Approximate values from a learned model for real and hypothetical materials (not first-principles results):

With ML-r2SCAN+rVV10, we obtain for the (10-10) facet of Ca3Te2O in P-3m1, no. 164 (from the bulk band edges) an ionization potential of 4.69 eV. Calculations on the (100) facet of SrCaSn in Pnma, no. 62 (from the bulk band edges) with ML-r2SCAN yield an ionization potential of 2.27 eV. Calculations on the (010) facet of InTi2O5 in C2/m, no. 12 (from the bulk band edges) with ML-r2SCAN yield an ionization potential of 5.69 eV. Calculations on the (210) facet of InAl3P4 in P-43m, no. 215 (from the bulk band edges) with ML-r2SCAN yield an ionization potential of 5.63 eV. Calculations on the (01-15) facet of LaAcP2 in R-3m, no. 166 (from the bulk band edges) with ML-r2SCAN+rVV10 yield an ionization potential of 3.69 eV. With ML-HSE06, we obtain for the (01-1) facet of MnAs2O5 in P-1, no. 2 (from the bulk band edges) an ionization potential of 6.47 eV. With ML-r2SCAN, we obtain for the (12-32) surface of Ba4Ta2O9 in P-3c1 (from the bulk band edges) an ionization potential of 4.26 eV. With ML-r2SCAN, we obtain for the (121) facet of YHoO3 in Pnma, no. 62 (from the bulk band edges) (remark: 4f levels left out) an ionization potential of 6.28 eV. With ML-r2SCAN+U, we obtain for the (110) surface of GeVO4 in C2/m (from the bulk band edges) an ionization potential of 6.62 eV. With ML-r2SCAN, we obtain for the (30-1) surface of Ba3Al8SnTe16 in C2 (from the bulk band edges) an ionization potential of 5.45 eV. With ML-HSE06, we obtain for the (11-1) facet of Ni(YF4)F in C2/c, no. 15 (from the bulk band edges) an ionization potential of 9.01 eV. With ML-HSE06, we obtain for the (0001) facet of HfZr2Se6 in P-3m1, no. 164 (from the bulk band edges) an ionization potential of 6.02 eV. Calculations on the (12-32) facet of LiBa4Np3O12 in R-3, no. 148 (from the bulk band edges) with ML-HSE06 yield an ionization potential of 4.57 eV. Calculations on the (102) facet of MgCdZn2O4 in I-42m, no. 121 (from the bulk band edges) with ML-HSE06 yield an ionization potential of 6.75 eV. Calculations on the (041) facet of Er(OH)2Br in Pbam, no. 55 (from the bulk band edges) with ML-HSE06 (remark: 4f levels left out) yield an ionization potential of 7.15 eV. With ML-r2SCAN, we obtain for the (001) facet of CuNb2O6 in P2_1/c, no. 14 (from the bulk band edges) an ionization potential of 7.47 eV. Calculations on the (10-17) facet of ScInS2 in R-3m, no. 166 (from the bulk band edges) with ML-r2SCAN+rVV10 yield an ionization potential of 4.35 eV. With ML-r2SCAN, we obtain for the (101) facet of BaMgMoO5 in Fmm2, no. 42 (from the bulk band edges) an ionization potential of 6.01 eV. With ML-r2SCAN, we obtain for the (101) facet of AgZn2GaS4 in I-42m, no. 121 (from the bulk band edges) an ionization potential of 6.05 eV. With ML-HSE06, we obtain for the (010) facet of NiAu2F8 in P2_1/c, no. 14 (from the bulk band edges) an ionization potential of 10.65 eV. With ML-HSE06, we obtain for the (0001) facet of SrGa2S4 in R-3, no. 148 (from the bulk band edges) an ionization potential of 6.10 eV. Calculations on the (100) facet of Mg3Si6P8 in P4_332, no. 212 (from the bulk band edges) with ML-r2SCAN yield an ionization potential of 5.70 eV. With ML-HSE06, we obtain for the (100) surface of ZnAl2S4 in Fd-3m (from the bulk band edges) an ionization potential of 7.07 eV. Calculations on the (102) surface of Sr10Mg2Fe3Mo5O30 in P-1 (from the bulk band edges) with ML-r2SCAN+U yield an ionization potential of 4.28 eV. Calculations on the (100) facet of In4Si9Ge3N20 in P2_1, no. 4 (from the bulk band edges) with ML-r2SCAN yield an ionization potential of 6.12 eV. With ML-HSE06, we obtain for the (010) facet of Mg7Ge4Se14S in Cmmm, no. 65 (from the bulk band edges) an ionization potential of 6.41 eV. Calculations on the (01-12) facet of ZrTiF6 in R-3m, no. 166 (from the bulk band edges) with ML-r2SCAN+U yield an ionization potential of 4.11 eV. Calculations on the (10-11) facet of CsScO2 in R-3m, no. 166 (from the bulk band edges) with ML-r2SCAN yield an ionization potential of 2.49 eV. Calculations on the (11-20) surface of SnGeS2 in R3m (from the bulk band edges) with ML-r2SCAN+rVV10 yield an ionization potential of 4.78 eV. Calculations on the (11-20) facet of InAlTe2 in R3m, no. 160 (from the bulk band edges) with ML-r2SCAN yield an ionization potential of 4.88 eV. Calculations on the (101) facet of Li3Ho3SnTe7 in Cm, no. 8 (from the bulk band edges) with ML-r2SCAN+rVV10 (remark: 4f levels left out) yield an ionization potential of 4.70 eV. With ML-HSE06, we obtain for the (100) facet of In2O2(TeO3) in Aem2, no. 39 (from the bulk band edges) an ionization potential of 6.98 eV.